Approximate values from a learned model for known or invented materials.

Calculations on Cs2TiSe4 in C2/m with ML-r²SCAN+rVV10 yield an estimated smallest direct gap of 1.74 eV.